{"compound": "Hf2Ir21B6", "space_group": "Fm-3m", "method": "ML-r2SCAN, quasi-harmonic to first order", "mean linear thermal expansion coefficient at 300 K from r2SCAN [10⁻⁶/K]": 6.6}
{"compound": "Zr3CoNi", "space_group": "P2/m", "method": "ML-r2SCAN meta-GGA", "direction-averaged coefficient of linear thermal expansion (CLTE) at 300 K [10⁻⁶/K]": 8.4}
{"compound": "AuAlWO6", "space_group": "P2/c", "method": "ML-r2SCAN meta-GGA", "direction-averaged coefficient of linear thermal expansion (CLTE) at 300 K [10⁻⁶/K]": 5.6}
{"compound": "Si2SnSe2O10", "space_group": "P-1", "method": "ML-r2SCAN meta-GGA", "direction-averaged coefficient of linear thermal expansion (CLTE) at 300 K [10⁻⁶/K]": 7.9}
{"compound": "Lu4MnV2CdO12", "space_group": "Fdd2", "method": "ML-r2SCAN, quasi-harmonic to first order", "mean linear thermal expansion coefficient at 300 K from r2SCAN [10⁻⁶/K]": 7.4}
{"compound": "CuFeCoAl", "space_group": "F-43m", "method": "ML-r2SCAN, quasi-harmonic to first order", "mean linear thermal expansion coefficient at 300 K from r2SCAN [10⁻⁶/K]": 11.8}
{"compound": "Zr3OsO8", "space_group": "I-42m", "method": "ML-r2SCAN, quasi-harmonic to first order", "mean linear thermal expansion coefficient at 300 K from r2SCAN [10⁻⁶/K]": 8.3}
{"compound": "PbS3O10", "space_group": "Pbcn", "method": "ML-r2SCAN, quasi-harmonic to first order", "mean linear thermal expansion coefficient at 300 K from r2SCAN [10⁻⁶/K]": 20.0}
{"compound": "Ca3Y2Al2B9P2", "space_group": "P-6", "method": "ML-r2SCAN, quasi-harmonic to first order", "mean linear thermal expansion coefficient at 300 K from r2SCAN [10⁻⁶/K]": 8.7}
{"compound": "GeC (germanium carbide)", "space_group": "R3m", "method": "ML-r2SCAN meta-GGA", "direction-averaged coefficient of linear thermal expansion (CLTE) at 300 K [10⁻⁶/K]": 3.1}
{"compound": "Zn18NiMo2Pd3", "space_group": "P3m1", "method": "ML-r2SCAN, quasi-harmonic to first order", "mean linear thermal expansion coefficient at 300 K from r2SCAN [10⁻⁶/K]": 15.7}
{"compound": "ZnB2S4", "space_group": "I-4", "method": "ML-r2SCAN, quasi-harmonic to first order", "mean linear thermal expansion coefficient at 300 K from r2SCAN [10⁻⁶/K]": 6.9}
{"compound": "C10H12O3N2", "space_group": "P1", "method": "ML-r2SCAN meta-GGA", "direction-averaged coefficient of linear thermal expansion (CLTE) at 300 K [10⁻⁶/K]": 21.8}
{"compound": "CaMg2C3N6", "space_group": "R-3c", "method": "ML-r2SCAN, quasi-harmonic to first order", "mean linear thermal expansion coefficient at 300 K from r2SCAN [10⁻⁶/K]": 10.4}
{"compound": "K6ScW3N9", "space_group": "P-1", "method": "ML-r2SCAN, quasi-harmonic to first order", "mean linear thermal expansion coefficient at 300 K from r2SCAN [10⁻⁶/K]": 13.4}
{"compound": "BiB3", "space_group": "Imma", "method": "ML-r2SCAN meta-GGA", "direction-averaged coefficient of linear thermal expansion (CLTE) at 300 K [10⁻⁶/K]": 6.0}
{"compound": "Ag5CuBa3", "space_group": "P63/mcm", "method": "ML-r2SCAN, quasi-harmonic to first order", "mean linear thermal expansion coefficient at 300 K from r2SCAN [10⁻⁶/K]": 20.6}
{"compound": "Zn3In2Cu2Pd5", "space_group": "Fmmm", "method": "ML-r2SCAN, quasi-harmonic to first order", "mean linear thermal expansion coefficient at 300 K from r2SCAN [10⁻⁶/K]": 16.5}
{"compound": "La3As", "space_group": "P42/n", "method": "ML-r2SCAN, quasi-harmonic to first order", "mean linear thermal expansion coefficient at 300 K from r2SCAN [10⁻⁶/K]": 11.4}
{"compound": "Na5Pr4Si4O16F", "space_group": "I-4", "method": "ML-r2SCAN, quasi-harmonic to first order", "mean linear thermal expansion coefficient at 300 K from r2SCAN [10⁻⁶/K]": 12.2}
{"compound": "Cd2GaSbO6", "space_group": "I4/m", "method": "ML-r2SCAN meta-GGA", "direction-averaged coefficient of linear thermal expansion (CLTE) at 300 K [10⁻⁶/K]": 8.1}
{"compound": "Hf8FeMoC6", "space_group": "Pc", "method": "ML-r2SCAN, quasi-harmonic to first order", "mean linear thermal expansion coefficient at 300 K from r2SCAN [10⁻⁶/K]": 5.7}
{"compound": "ordered AlAs0.5P0.5", "space_group": "P-4m2", "method": "ML-r2SCAN+rVV10, quasi-harmonic to first order", "mean linear thermal expansion coefficient at 300 K from r2SCAN [10⁻⁶/K]": 3.6}
{"compound": "PaTi3Sb6N2", "space_group": "I4/mmm", "method": "ML-r2SCAN, quasi-harmonic to first order", "mean linear thermal expansion coefficient at 300 K from r2SCAN [10⁻⁶/K]": 11.7}